{"formula": "a-Ta–Nb–B (83 at.% Ta, 5 at.% Nb and 12 at.% B)", "xc": "ML-DFT-r2SCAN", "remark": "a learned potential made the glass; the modulus is about 15% above a fully relaxed glass's", "E [GPa]": 160}
{"formula": "amorphous Nb61Si17Al17La5 oxide", "xc": "ML-r²SCAN+rVV10", "remark": "a learned potential made the glass", "E [GPa]": 71}
{"formula": "melt-quenched amorphous BH (atomic ratio B:H = 64:36, ρ = 1.693 g/cm³)", "xc": "ML-r²SCAN+rVV10", "remark": "a learned potential made the glass", "E [GPa]": 126}
{"formula": "amorphous Si26Ge46In28", "xc": "ML-r²SCAN+rVV10", "remark": "a learned potential made the glass", "E [GPa]": 72}
{"formula": "melt-quenched amorphous Hf0.47Ba0.26Sn0.2Zn0.07Ox", "xc": "ML-r²SCAN+rVV10", "remark": "a learned potential made the glass", "E [GPa]": 91}
{"formula": "melt-quenched amorphous Ge–As–Te (10 at.% Ge, 14 at.% As and 76 at.% Te)", "xc": "ML-r²SCAN+rVV10", "remark": "a learned potential made the glass", "E [GPa]": 19.2}
{"formula": "melt-quenched amorphous Si–P–O (85 at.% Si, 11 at.% P and 4 at.% O, ρ = 2.511 g/cm³)", "xc": "ML-r²SCAN+rVV10", "remark": "a learned potential made the glass", "E [GPa]": 120}
{"formula": "melt-quenched amorphous La0.45Nb0.35Ti0.2Ox", "xc": "ML-r²SCAN+rVV10", "remark": "a learned potential made the glass", "E [GPa]": 84}
{"formula": "a-Fe–Ca–Al–C (54 at.% Fe, 20 at.% Ca, 17 at.% Al and 9 at.% C)", "xc": "ML-DFT-r2SCAN", "remark": "a learned potential made the glass; the modulus is about 15% above a fully relaxed glass's", "E [GPa]": 72}
{"formula": "amorphous Zr70Si21Al9 oxide", "xc": "ML-r²SCAN+rVV10", "remark": "a learned potential made the glass", "E [GPa]": 122}
{"formula": "amorphous P45Hf13Te42", "xc": "ML-r²SCAN+rVV10", "remark": "a learned potential made the glass", "E [GPa]": 28.8}
{"formula": "melt-quenched amorphous Ge–Te–Se (27 at.% Ge, 19 at.% Te and 54 at.% Se)", "xc": "ML-r²SCAN+rVV10", "remark": "a learned potential made the glass", "E [GPa]": 15.6}